Machine-learning estimates for real and hypothetical materials (not calculations).

[ML-DFT (r2SCAN)] rhombohedral La1 Mg1 O3 (space group R-3, No. 148), (0001) surface plane: VBM depth below vacuum = 4.9 eV